ML-r²SCAN gives YWN3 (Ama2) a largest electromechanical coupling k_t² of 1.43 %.